Machine-learning estimates, not calculations

When a HfB2(10-11) [P6/mmm]/GaN(100) [F-43m] junction is calculated with estimated r2SCAN+rVV10 (remark: this method failed a lab check: work of separation), the ideal work of separation is 4.72 J m⁻².
When a ScGe(111) [Cmcm]/NiO(100) [Fm-3m] junction is calculated with estimated r2SCAN+rVV10 (remark: this method failed a lab check: work of separation), the ideal work of separation is 1.09 J m⁻².
When P4/mbm Nb3Si2(111) on Fm-3m Ag(111) is calculated with estimated r2SCAN+rVV10, the ideal work of separation is 2.49 J m⁻².
We ran estimated r2SCAN+rVV10 on a BaPd(111) [Cmcm]/Ru5Si3(100) [Pbam] junction and found that its ideal work of separation is 2.51 J m⁻².
When a ZnSb2O6(100) [P42/mnm]/RuSi(100) [P213] junction is calculated with estimated r2SCAN+rVV10, the ideal work of separation is 2.75 J m⁻².
We ran estimated r2SCAN+rVV10 on a ScB2(10-11) [P6/mmm]/FeNi3(110) [Pm-3m] junction and found that its ideal work of separation is 3.54 J m⁻².
When a Zr5Si3(10-10) [P63/mcm]/InSb(110) [F-43m] junction is calculated with estimated r2SCAN+rVV10 (remark: this method failed a lab check: work of separation), the ideal work of separation is 2.03 J m⁻².
We ran estimated r2SCAN+rVV10 on a LaMg(100) [Pm-3m]/Si(100) [Fd-3m] junction (remark: this method failed a lab check: work of separation) and found that its ideal work of separation is 3.9 J m⁻².